Surrogate-model predictions

We ran ML-predicted HSE06 on the Fe_Al-F_i pair in α-Al2O3 and found that its pair binding energy at total charge -3 is -0.39 eV.

When a nearest-neighbor pair of an extra, interstitial copper atom and a chromium interstitial in α-quartz SiO2 [P3221] is calculated with ML-predicted HSE06, the binding energy (positive if they attract) (Cr_i(0) + Cu_i(0) → Cr_i–Cu_i(0)) is 1.91 eV.

When I at a site normally held by O adjacent to one Cu atom in an interstitial position in Hf0.5Zr0.5O2 in hafnia's polar orthorhombic form, with Hf and Zr in alternate (001) planes is calculated with surrogate HSE06, the energy lowering upon pairing, I_O(+3) + Cu_i(+3) → I_O–Cu_i(+6) is -0.79 eV.

We ran ML-estimated HSE06 on interstitial H next to interstitial Ni in c-Si and found that its energy lowering upon pairing, H_i(+1) + Ni_i(0) → H_i–Ni_i(+1) is 0.26 eV.

When Bi at a Ge site next to a H_i interstitial in SiGe, ordered as zinc blende (the real alloy is random) is calculated with estimated HSE06, the pair binding energy (Bi_Ge(+1) + H_i(-1) → Bi_Ge–H_i(0)) is 0.71 eV.

We ran estimated HSE06 on the first-neighbour pair formed by one Cl atom in place of a host O atom and one B atom in place of a host In atom in bixbyite In2O3 and found that its binding energy (positive if they attract) (Fermi level at the host's own trapped hole's level) is 0.44 eV.

When N on O's site next to Ta on Si's site in orthorhombic Si2N2O is calculated with surrogate HSE06, the reaction energy gain for N_O(-1) + Ta_Si(-1) → N_O–Ta_Si(-2) is -0.48 eV.

When C in place of one N atom paired with interstitial Na in wurtzite AlN is calculated with surrogate HSE06, the binding energy of the pair in charge state 0 is 0.91 eV.

When an In_Y substitution paired with a missing O atom in bixbyite Y2O3 is calculated with estimated HSE06, the stabilization energy of the pair in In_Y(-2) + v_O(0) → In_Y–v_O(-2) is 1.12 eV.

We ran surrogate HSE06 on a complex of one Ni atom in place of a host Zr atom and a single Sc atom replacing Zr at nearest-neighbour separation in m-ZrO2 and found that its binding energy (positive if they attract) (between neutral defects) is 0.57 eV.

We ran ML-predicted HSE06 on antimony in place of one gallium atom beside indium in place of one gallium atom in beta-Ga2O3 and found that its binding energy (positive if they attract) (between neutral defects) is 0.03 eV.

When P at a Si site beside F replacing a Si atom in 4H-SiC is calculated with ML-HSE06, the binding energy with the Fermi level at mid-gap is 0.32 eV.